Rough figures, taken from calculations and perturbed at random

We ran approximate HSE06 on a nearest-neighbor pair of interstitial N and Sn substituting for Hf in monoclinic HfO2 (remark: N_i can rearrange into a lower defect) and found that its neutral binding energy is 0.48 eV.

We ran approximate HSE06 on a nearest-neighbor pair of an O vacancy and a vacancy on the O site in theta-Al2O3 and found that its pair binding energy for a Fermi level at mid-gap is 0.19 eV.

When the Ga_Si-Se_Si pair in diamond cubic Si is calculated with approximate HSE06, the pair binding energy (Ga_Si(-1) + Se_Si(+2) → Ga_Si–Se_Si(+1)) is 1.81 eV.

When Nb on Zr's site next to Sr on Zr's site in monoclinic ZrO2 (space group P21/c) is calculated with approximate HSE06 (remark: the host may rearrange around Sr_Zr(0)), the binding energy (positive if they attract) (between neutral defects) is 2.56 eV.

When a carbon vacancy beside titanium replacing a silicon atom in 4H-SiC (space group P63mc) is calculated with approximate HSE06, the charge-neutral pair binding energy is 1.98 eV.